Surrogate-model predictions

| compound | method | remark | work of separation [J/m²] |
|---|---|---|---|
| P4/mmm MnGa(001) on P-3m1 Li2CeP2(10-11) | surrogate r2SCAN+rVV10 | this method failed a lab check: work of separation | 1.99 |
| cubic Laves phase LuIr$_2$(111)/orthorhombic NbB(001) interface | surrogate r2SCAN+rVV10 | - | 5.2 |
| tetragonal MoSi$_2$(001)/cubic Sc$_2$O$_3$(100) interface | surrogate r2SCAN+rVV10 | this method failed a lab check: work of separation | 1.61 |
| tetragonal Zr$_3$Te(110)/orthorhombic PdGe(111) interface | surrogate r2SCAN+rVV10 | - | 4.03 |